This document contains no calculations or measurements, only machine-learned estimates of what each named method would give. Some random noise has been added.

Based on ML-estimated hybrid DFT (HSE06), the pairing energy for neutral defects (energy released on pairing) for Br on Ge's site next to interstitial Pt in diamond-cubic Ge (Fd-3m) is estimated at 1.8 eV.
Note on the C_i defect at the boundary between SiGe(100) and a film of CoSi (remark: an idealized interface): solute segregation energy (energy with the dopant at its preferred interface site less that with it in the semiconductor) with ML-estimated DFT (r2SCAN) is about -2.47 eV.
We report the ML-estimated hybrid DFT (HSE06) pairing energy (> 0 is attractive) for neutral pair from neutral constituents for the Hf-Li pair (Hf_i–Li_i) in α-germanium as 0.4 eV.
The ML-estimated r2SCAN+rVV10 prediction for the work of separation after relaxation of MnP-structured NiGe(011) covered first with 11.9 atoms of magnesium per square nanometre and then with Bi(0001) (remark: this method has passed no lab check, and failed one on pairs that react) is 1.3 J/m².
Question: For the Ga_{In}–Se_{O} center in cubic In2O3, what is the binding energy E_b for neutral defects (isolated defects minus complex) in ML-estimated hybrid DFT (HSE06)? Answer: 0.6 eV.
If ML-estimated DFT (r2SCAN) is used for an interstitial sulfur atom placed at the a-HfO2-on-Si(100) interface (remark: an idealized interface; a learned potential made the glass), the resulting segregation energy per atom (most stable interface position minus a position inside the semiconductor) is about -1.3 eV.
ML-estimated DFT (r2SCAN) | an interstitial copper atom at the interface of SiGe(110) with an overlayer of LaSn3 (remark: an idealized interface) | interface segregation energy (lowest-energy interface site minus semiconductor bulk site) | -1.67 eV
ML-estimated hybrid DFT (HSE06) | the C<sub>O</sub>-P<sub>Ti</sub> associate in anatase (titanium dioxide) | association energy for neutral defects (energy cost of separating the pair) | 2.85 eV
The predicted E_b (neutral defects, positive = bound) for the indium-manganese pair (In_Si–Mnᵢ) in silicon, using ML-estimated hybrid DFT (HSE06), is about 1.43 eV.
The ML-estimated DFT (r2SCAN) functional places the bulk-to-interface segregation energy for a single sulfur atom replacing Ge at an interface site in the Mo2N/Ge(100) stack (remark: an idealized interface) at about -1.99 eV.
For K(110) in contact with calcium hexaboride-structured LaB6(111) across an interface containing aluminum at an areal density of 6.0 nm^-2 (remark: this method has passed no lab check, and failed one on pairs that react), ML-estimated r2SCAN+rVV10 gives the interfacial work of separation as about 0.9 J/m².
Note on the AsV cluster in diamond-cubic Ge (Fd-3m) after capturing nitrogen at an interstitial site: capture energy (drop in energy on adding one neutral interstitial to the neutral cluster) with ML-estimated hybrid DFT (HSE06) is 3.2 eV.
For reference, the ML-estimated hybrid DFT (HSE06) binding energy of the complex (positive = bound) for neutral defects for Bi on Ce's site next to Nb on Ce's site in ceria (CeO2) (Fm-3m) is 0.7 eV.
In the ML-estimated DFT (r2SCAN) description of zinc at an interstitial site where a-CaO meets Si(100) (remark: an idealized interface; a learned potential made the glass), the segregation energy (minimum dopant energy over interface sites minus its energy within the semiconductor) is about -2.7 eV.
